Wherever a method is named below, the value is a machine-learned estimate of what it would give, not a calculation or measurement. Some random noise has been added.

With ML-predicted HSE06, the pair binding energy (positive if bound) for neutral defects for a complex of La at a substitutional site and S at a substitutional site (La_C–S_C) in C (Fd-3m) is 3.3 eV.
In the case of a pair made of a S interstitial and a Ru interstitial in α-tin monoxide, the Eb for neutral pair from neutral constituents (energy cost of separating the pair) from ML-predicted HSE06 is about 1.31 eV.
For the binding energy for Br at a site normally held by Se with Mn on the W sublattice as its nearest neighbour in 1L-WSe2 (remark: all defects neutral), the ML-predicted HSE06 value is about 1.4 eV.
Here the Eb (neutral pair from neutral constituents, > 0 is attractive) for C on N's site next to P on Ga's site in wurtzite GaN (P63mc) is given by ML-predicted HSE06 as 3.6 eV.
Checked the ML-predicted HSE06 E_bind (neutral pair from neutral constituents, > 0 is attractive) for C on Se's site next to interstitial Zr in zinc-blende ZnSe (F-43m) and got 4.5 eV.
As for a complex of a Ti interstitial defect and a H atom occupying an O lattice site in m-HfO2, the binding energy of the complex (neutral pair from neutral constituents, positive means attraction) with ML-predicted HSE06 comes out at 1.7 eV.
The ML-predicted HSE06 result for the binding energy (positive if they attract) (between neutral defects) of interstitial Cu next to interstitial Ta in HfSiO4 (I41/amd) is about -0.47 eV.
Property: pair binding energy for neutral defects (energy released on pairing); system: Sr on W's site next to interstitial Nb in 2H-WSe2 (P63/mmc); ML-predicted HSE06 value: about 2.3 eV.
Here the pairing energy (neutral pair from neutral constituents, energy cost of separating the pair) for the Br_O-F_i complex in wurtzite BeO is given by ML-predicted HSE06 as 5.52 eV.
